Estimates, from a fitted model

Columns: ML-estimated forbidden gap [eV]; ML-estimated formation enthalpy [eV/atom]
ZnBr1.2Co0.8 = 2.23 -0.65
CsCd4In4.99Cr0.01Te12 = 1.38 -0.50
PS6Tl = 2.43 -0.30
Gd2OsO5 = 1.00 -2.83
Pbcn Sr3Gd2P4Se16 = 2.12 -1.11
SrZr0.54Ti0.46O3 = 3.48 -3.56
P21/c RbBa2Br5 = 6.12 -2.45
Na0.4Li0.6YbSe2 = 1.85 -1.79